Y6Sc2TiAl3Co9Rh3 in P4mm, No. 99 / ML-TASK / predicted band gap: 0.0 eV
Li2HgSeI2 in Cmc21 / ML-r2SCAN and r2SCAN+rVV10 / static dielectric constant: 8
β-Al1.5In0.5O3/β-AlGaO3 on β-AlGaO3(010) / an ML model of a dielectric-dependent hybrid with spin–orbit coupling (remark: this method failed a lab check) / hole barrier from the first layer into the second: -0.2 eV
alpha-MgSO4, point defect Li_Mg / ML-HSE06 (remark: further charges may be stable) / transition level above valence band (0/-1): 0.7 eV
HfSi15H64 (10-2) in P1, No. 1 / ML-r2SCAN+rVV10 / surface energy: 0.1 J/m2
PdZn2 in Fm-3m, No. 225 / ML-r²SCAN / formation energy: -0.4 eV/atom
HfRuMoO6 in P42nm, No. 102 / ML-r2SCAN+U / mean electron effective mass: 3 m_e
AuZn/GaN(000-1) interface / ML-r²SCAN / interface energy: 1.1 J/m²
TiNi on ZnS(001) / ML-r2SCAN with HSE06 band edges (remark: this method failed a lab check) / electron barrier: 1.0 eV
In0.3125Ga0.6875As/In0.1875Ga0.8125As0.5Sb0.5 interface on a (001) In0.25Ga0.75As substrate / ML-HSE06 with spin–orbit coupling (remark: this method failed a lab check) / electron barrier from the first layer into the second: 0.4 eV
BaCa5O6 in C2/m, No. 12 / ML-r²SCAN / hole mass: 1.6 m_e
CaLaPdSi3 in Fmmm, No. 69 / ML-r²SCAN / formation energy: -0.9 eV/atom